Approximate values from a learned model for real and hypothetical materials

Ca2GaPaO6 (space group R3) by ML-r²SCAN, with HSE06's ε∞ -> low-frequency dielectric constant 17.7